# Estimates from a network trained on simulations (not simulated directly)

When Cs2SCl6 (space group Fm-3m, no. 225) is calculated with ML-r2SCAN+rVV10, the electron density-of-states effective mass is 1.56 m₀.
When Se14H15ClN2O (space group P-1, no. 2) is calculated with ML-r2SCAN+rVV10, the electron density-of-states effective mass is 2.8 m₀.
When O8H16HgN6S2 (space group C2/c, no. 15) is calculated with ML-r2SCAN+rVV10, the electron density-of-states effective mass is 0.87 m₀.
When CsKLiAsS4 (space group P21) is calculated with ML-r2SCAN+rVV10, the electron density-of-states effective mass is 1.30 m₀.
We ran ML-r2SCAN meta-GGA on K2CaGeO4 (space group Pmmn) and found that its electron density-of-states effective mass is 0.46 m₀.
We ran ML-r2SCAN meta-GGA on BaCa3Si4Te4O24 (space group Cmmm, no. 65) and found that its electron density-of-states effective mass is 0.54 m₀.
When Na2TaCu2AsS7 (space group I-42m, no. 121) is calculated with ML-r2SCAN meta-GGA, the electron density-of-states effective mass is 2.52 m₀.
We ran ML-r2SCAN+rVV10 on LaAgTe2 (space group P-42_1m, no. 113) and found that its electron density-of-states effective mass is 0.67 m₀.